trigonal BaSnSb2As6Pd14 [P-3m1, trigonal] by ML-r2SCAN+rVV10 → N(EF) with SOC 0.456 per eV per atom
trigonal Ac2O3 (actinium sesquioxide) [P31c, trigonal] by ML-r2SCANh, of the electrons alone, at long wavelengths → refractive index (RI) 2.00
tetragonal HfZrAu2 [P4/mmm, tetragonal] by ML-r2SCAN → mean interband ε″ (800–2500 nm) 30.7
CdCuP4O12 [C2/c] by ML-r2SCAN+U → largest local spin moment inside an integration sphere 0.78 Bohr magnetons
PrLa2O4Br [P4/mmm], at 300 K by ML-r2SCAN → κL along c 1.53 W/(m K)
hexagonal Y2BiTe [P63/mmc, hexagonal] by ML-r2SCAN → net magnetization 0.000 Bohr magnetons per atom
orthorhombic Sc4RhBi [Amm2, orthorhombic] by ML-r2SCAN → C12 56 GPa
Sc8Rh4Ni [Fd-3m] by ML-r2SCAN → density of states at the Fermi energy 0.82 per eV per atom
orthorhombic Pb2TiAsO6 [Pmm2, orthorhombic] by ML-r2SCAN+U → estimated minimum direct band gap 1.91 eV
monoclinic Sc6As2OS3 [C2/m, monoclinic] by ML-r2SCAN → spectral reflectance R(λ) at 550 nm 23.3 %
junction between Al0.125Ga0.875As0.8125Sb0.1875 and Cd0.125Mg0.875S0.875Te0.125 (substrate: MgS(001)) by ML-HSE06 + SOC → estimated bandgap of Al0.125Ga0.875As0.8125Sb0.1875 1.19 eV
Mg2PdCd2 [I4/mmm], neutral Cd vacancy by ML-r2SCAN → net magnetic moment of the vacancy supercell relative to the pristine supercell 0.000 Bohr magnetons
rhombohedral Ho2Al2Sn5Ge7 [R3, rhombohedral] by ML-r2SCAN → lower limit of lattice thermal conductivity 0.588 W/(m K)
orthorhombic ScIn34As31N2 [Cmmm, orthorhombic] by ML-r2SCAN → Poisson's ratio 0.292
tetragonal Ca2HfAg4Zn3 [P-4m2, tetragonal] by ML-r2SCAN → root-mean-square Fermi velocity 4.34 ×10⁵ m/s
monoclinic Cu5Mn7O16 [C2/m, monoclinic] by ML-r2SCAN+U → C13 112 GPa
hexagonal As5Sb [P6/mmm, hexagonal] by ML-r2SCAN → dip reflectance 60.3 %
rhombohedral Li4CaP2 [R-3m, rhombohedral], Li vacancy defect by ML-r2SCAN with HSE06 band edges (remark: further charges may be stable) → transition level ε(0/−1) measured down from the CBM 1.66 eV
CsUPo2 [P63/mmc] by ML-r2SCAN+rVV10 shifted to the HSE06 gap → static refractive index n(0) 2.74
Sr2CdTeO6 [Fm-3m], at 300 K by ML-r2SCAN → phonon thermal conductivity for a grain size of 100 nm 1.60 W/(m K)
monoclinic La3Ir2As4 [C2/m, monoclinic] by ML-r2SCAN → imaginary part of the interband dielectric function at 1.5 eV 17.4
trigonal Sc3Mn6Al26Zn9 [P3m1, trigonal] by ML-r2SCAN → lowest principal unscreened plasma frequency 1.70 eV
orthorhombic Y4Pd2Si5 [Ibam, orthorhombic], (011) surface by ML-r2SCAN → directionally averaged tensile surface stress 0.84 N/m
rhombohedral P2TeS6 [R3, rhombohedral] by ML-r2SCAN+rVV10 and r2SCAN → IR intensity of the most intense mode 2504 km/mol
Ba5SrAu4 [C2/m] by ML-r2SCAN → DOS at EF 0.66 per eV per atom
triclinic Ga8V7O24(PO4) [P1, triclinic] by ML-HSE06 → lowest energy among non-FM spin configurations, referenced to FM -1 meV per magnetic atom
Fm-3m Cu(100) on Pnma Ni2Si(100) by ML-r2SCAN+rVV10 → shortest distance across the interface 2.28 Å
tetragonal AgScCu2F8 [I422, tetragonal] by ML-r2SCAN and HSE06 → electronic polarizability αe 12.3 Å³ per formula unit
orthorhombic YAl2Sn [Cmcm, orthorhombic] by ML-r2SCAN → imaginary part of the interband dielectric function at 0.5 eV 50
La2BiCoO6 [P21/c] by ML-r2SCAN → C11 221 GPa
monoclinic Ba2LaVSe4 [P2/m, monoclinic] by ML-r2SCAN + SOC → r2SCAN+SOC band gap 0.43 eV
tetragonal ZrVAl6 [P4/mmm, tetragonal] by ML-r2SCAN → imaginary part of the dielectric constant at a wavelength of 633 nm 24.1